Learned estimates of DFT results.

ML-r²SCAN+rVV10 predicts that a Cu3Au (111) contact to 1L WSSe (S side down) has a unrelaxed work of separation of 0.7 J/m².
ML-r2SCAN gives Ca2Rh2In15 (space group R-3m, #166) a predicted band gap of 0.0 eV.
ML-r²SCAN+rVV10 predicts that amorphous P84Ga16 oxide (remark: a learned potential made the glass) has a density of 2.7 g/cm³.
ML-r2SCAN gives a (1 0 3) slab of potassium orthovanadate (K3VO4) (space group I-42m, #121) an ionization potential of 4.2 eV.
ML-r2SCAN predicts that Ga8GePRu6 (space group R3) has a resistivity at 300 K of 90 μΩ cm.
ML-HSE06 gives Ba2ScGaS5 (space group Cmc2_1, #36) an electronic permittivity of 5.1.
ML-DD-RSH-CAM predicts that Li on Sr's site in Sr2NbN3 (space group C2/c) (remark: further charges may be stable) has a transition level above valence band (0/-1) of 0.8 eV.
ML-r²SCAN+rVV10 gives cubic CdS (111)B covered by tetragonal KAgO (110), coincidence cell 3 (remark: this method failed a lab check) a work of separation of 0.7 J/m².
ML-r²SCAN+rVV10 predicts that a Tl (10-10) contact to 1L WSSe (Se side down) has a unrelaxed work of separation of 0.4 J/m².
ML-r²SCAN+rVV10 gives ordered Cs0.5Rb0.25K0.25I (space group P2/m, #10) a formation energy of -1.7 eV per atom.
ML-r²SCAN with HSE06 band edges predicts that fluorine substituting for oxygen in LaTa3O9 (space group C2/m, #12) (at the chemical potential limit most favorable to the defect) (remark: further charges may be stable) has a formation energy with Fermi level in mid gap of -1.9 eV.
ML-r²SCAN+rVV10 predicts that the Tl (0001)/B-terminated Mo2B (001) interface (remark: this method failed a lab check) has a work of separation of 1.5 J/m².